Crystal & Space group & Case & Functional & Remark & Transition level ε(0/-1) measured from the VBM [eV] \\
\hline
Sc$_{2}$Al$_{2}$As$_{2}$Se$_{9}$ & P$\bar{1}$, #2 & Se vacancy & ML-r²SCAN with HSE06 band edges & further charges may be stable & 1.43 \\
yttrium tantalate & C2/c, #15 & W-for-Ta substitution & ML-r²SCAN with HSE06 band edges & further charges may be stable & 4.60 \\
SrS$_{3}$O$_{10}$ & P2$_{1}$/c, #14 & Ni-for-Sr substitution & ML-r²SCAN+rVV10 with HSE06 band edges & further charges may be stable & 4.73 \\
CdYAsSe & R3m, #160 & C-for-As substitution & ML-HSE & further charges may be stable & 0.00 \\
RbCdPO$_{4}$ & P2$_{1}$/m, #11 & O vacancy & ML-r²SCAN with HSE06 band edges & further charges may be stable & 4.86 \\
TeSe$_{5}$ & C2, #5 & I-for-Se substitution & ML-r²SCAN+rVV10 with HSE06 band edges & further charges may be stable & 1.00 \\
C$_{5}$H$_{5}$CoN$_{2}$S$_{2}$ & P2$_{1}$/c, #14 & H vacancy & ML-r²SCAN with HSE06 band edges & further charges may be stable & 2.36 \\
Bi$_{2}$Si$_{3}$O$_{9}$ & P6$_{3}$/m, #176 & N-for-O substitution & ML-r²SCAN with HSE06 band edges & further charges may be stable & 1.94 \\
RaBr2 & Fm-3m & K on Ra's site & ML-r²SCAN with HSE06 band edges & further charges may be stable & 1.24 \\
Ba$_{2}$Ce$_{2}$Y$_{2}$BeCuS$_{10}$ & C2/c, #15 & Ba antisite on the S site & ML-DD-RSH-CAM & further charges may be stable & 2.04 \\
monoclinic BaYO(BO3) & P2_1 & Ba-site La & ML-r²SCAN with HSE06 band edges & further charges may be stable & 5.35 \\
Tl$_{2}$CuCdScTe$_{4}$ & R3m, #160 & Sc vacancy & ML-r²SCAN+rVV10 with HSE06 band edges & further charges may be stable & 0.00 \\
silica & P3$_{2}$21, #154 & Al-for-Si substitution & ML-HSE & further charges may be stable & 1.33 \\
CaAu2O4 & I41/a & Te on O's site & ML-r²SCAN with HSE06 band edges & further charges may be stable & 2.90 \\
Ga2AsP & P-4m2 & Mg on Ga's site & ML-r²SCAN with HSE06 band edges & further charges may be stable & 0.02 \\
Ag$_{2}$InAlTe$_{4}$ & I$\bar{4}$, #82 & Mg-for-In substitution & ML-HSE & further charges may be stable & 0.04 \\
Ga2GeSe & I-42d & Cr on Ga's site & ML-r²SCAN with HSE06 band edges & further charges may be stable & 0.88 \\
Ca$_{2}$PO$_{3}$N & Pnma, #62 & Li-for-N substitution & ML-DD-RSH-CAM & further charges may be stable & 5.08 \\
MgTa2O6 & P42/mnm & V on Ta's site & ML-HSE & further charges may be stable & 2.01 \\
CaAl4O7 & C2/c & interstitial O & ML-HSE & further charges may be stable & 2.48 \\
Hf$_{3}$Te$_{2}$Se$_{4}$ & P31m, #157 & Se antisite on the Te site & ML-HSE & further charges may be stable & 1.21 \\
ZnGe2F6 & P-3 & Lu on Zn's site & ML-r²SCAN with HSE06 band edges & further charges may be stable & 3.99 \\
thallium metaborate & P$\bar{1}$, #2 & B antisite on the Tl site & ML-r²SCAN with HSE06 band edges & further charges may be stable & 3.08 \\
MgZnSn$_{2}$As$_{4}$ & I$\bar{4}$, #82 & Sc-for-Mg substitution & ML-r²SCAN+rVV10 with HSE06 band edges & further charges may be stable & 1.23 \\